{"compound": "NiRe₅Te₈", "space_group": "F-43m", "method": "ML-r2SCAN", "spin polarization P of the electric current [%]": 3}
{"compound": "Ag₂CuRa₆S₉", "space_group": "C2/c", "method": "ML-r2SCAN+rVV10", "spin polarization P of the electric current [%]": -31}
{"compound": "B4Ni2Zn5", "space_group": "P2/m", "method": "ML-r2SCAN", "spin polarization P of the electric current [%]": 13}
{"compound": "GdNi₂O₄", "space_group": "Cmmm", "method": "ML-r2SCAN", "spin polarization P of the electric current [%]": 92}
{"compound": "Co₆Ge₆Nb₄Rh₃", "space_group": "P-6", "method": "ML-r2SCAN", "spin polarization P of the electric current [%]": 12}
{"compound": "AlIr₆Zn", "space_group": "P4/mmm", "method": "ML-r2SCAN", "spin polarization P of the electric current [%]": 4}
{"compound": "Ir₅Ti₄Y", "space_group": "P4/mmm", "method": "ML-r2SCAN", "spin polarization P of the electric current [%]": 11}
{"compound": "MnTaZn4", "space_group": "F-43m", "method": "ML-r2SCAN", "spin polarization P of the electric current [%]": -15}
{"compound": "CrPd5Ag4", "space_group": "Pmm2", "method": "ML-r2SCAN", "spin polarization P of the electric current [%]": 1}
{"compound": "Ce₆Sc₂₃Si", "space_group": "Fm-3m", "method": "ML-r2SCAN", "spin polarization P of the electric current [%]": -4}
{"compound": "ThFe10Ge2", "space_group": "Immm", "method": "ML-r2SCAN", "spin polarization P of the electric current [%]": 59}
{"compound": "Fe₃Rh₄W", "space_group": "C2/m", "method": "ML-r2SCAN", "spin polarization P of the electric current [%]": 9}